A fitted model's guesses for materials that may not exist (not first-principles results).

With ML-HSE06 with spin–orbit coupling, we obtain for the InAs0.375P0.625/Cd0.625Mg0.375Se interface on InP(001) an estimated band gap Eg of Cd0.625Mg0.375Se of 2.02 eV.
With ML-HSE06 with spin–orbit coupling, we obtain for the Si0.09375Ge0.90625/In0.25Al0.5Ga0.25As0.0625P0.9375 interface on Ge(110) an estimated band gap Eg of In0.25Al0.5Ga0.25As0.0625P0.9375 of 2.13 eV.
With ML-HSE06 with spin–orbit coupling, we obtain for the In0.8125Al0.1875As0.625P0.375/In0.5625Al0.4375As interface on GaSb(001) an estimated band gap Eg of In0.5625Al0.4375As of 0.88 eV.
Calculations on the InAs/Zn0.0625Cd0.5625Mg0.375Se interface on Zn0.0625Cd0.5625Mg0.375Se(001) with ML-HSE06 with spin–orbit coupling yield an estimated band gap Eg of Zn0.0625Cd0.5625Mg0.375Se of 2.13 eV.